{"formula": "monolayer TiS3 on Al(100)", "xc": "ML-r²SCAN+rVV10", "energy per unit area to separate the interface into unrelaxed slabs [J/m2]": 2.41}
{"formula": "Mo in Ni at 550 K", "xc": "ML-r2SCAN", "intergranular segregation free energy [eV]": -0.28}
{"formula": "orthorhombic Ga10NiPr3", "sg": "Imm2", "xc": "ML-r2SCAN", "shear modulus [GPa]": 49}
{"formula": "P-3m1 ZrS2(0001) on F-43m GaAs(110)", "xc": "ML-r²SCAN+rVV10", "remark": "this method failed a lab check", "work of interfacial separation [J/m2]": 0.23}
{"formula": "monoclinic O15S4Y2", "sg": "P21/c", "case": "oxygen interstitial", "xc": "ML-HSE06", "remark": "further charges may be stable", "(0/-1) level relative to the valence band maximum [eV]": 3.20}
{"formula": "monoclinic SrGeO3 (strontium metagermanate)", "sg": "C2/c", "case": "interstitial hydrogen", "xc": "an ML model of the study of a defect (r²SCAN, against HSE06's band edges)", "remark": "further charges may be stable", "defect formation energy (DFE) with EF at the center of the band gap, under defect-favoring growth conditions [eV]": 0.43}
{"formula": "Mg2Ge2AsP3", "sg": "C2", "case": "V on Mg's site", "xc": "ML-HSE06", "remark": "further charges may be stable", "(+1/0) level relative to the valence band maximum [eV]": 0.80}
{"formula": "orthorhombic GePt4", "sg": "Cmmm", "case": "(110) face", "xc": "ML-LDA", "E_vac − EF [eV]": 5.50}
{"formula": "orthorhombic CuLi3N2Sr", "sg": "Imma", "xc": "ML-r2SCAN", "estimated bandgap energy [eV]": 0.47}
{"formula": "tetragonal CrMn3Ta4", "sg": "P4/mmm", "xc": "ML-r2SCAN", "estimated bandgap energy [eV]": 0.00}
{"formula": "junction between GaAs and Si1−xGex (x = 0.375) on a (001) Si0.75Ge0.25 substrate", "xc": "ML-HSE06 + spin-orbit coupling", "remark": "this method failed a lab check", "electron barrier from GaAs into Si0.625Ge0.375 [eV]": -0.23}
{"formula": "AlCl3", "sg": "C2/m", "case": "Cl vacancy", "xc": "ML-r²SCAN+rVV10 with HSE06 band edges", "remark": "further charges may be stable", "(0/-1) level relative to the valence band maximum [eV]": 4.95}
{"formula": "tetragonal Be2CoSi", "sg": "I-4m2", "case": "(213) face", "xc": "ML-r2SCAN", "E_vac − EF [eV]": 4.62}
{"formula": "orthorhombic AgBaS3Sc", "sg": "Cmcm", "case": "300 K", "xc": "ML-r²SCAN+rVV10", "κL (isotopically pure) [W m-1 K-1]": 1.94}
{"formula": "trigonal Co2Fe4Mn3Rh2Ru", "sg": "P31m", "xc": "ML-r²SCAN, quasi-harmonic to first order", "average linear CTE at 300 K (r2SCAN) [×10⁻⁶ K⁻¹]": 10.0}
{"formula": "rhombohedral La3Pt2", "sg": "R-3", "case": "interstitial lanthanum (La_i) diffusion, path: the easiest", "xc": "ML-r²SCAN on a learned potential's paths", "migration energy ΔEm [eV]": 0.46}